Machine-learning estimates

According to ML-r2SCAN+rVV10, caesium tungstate [#62] has a C$_{11}$ of 36 GPa.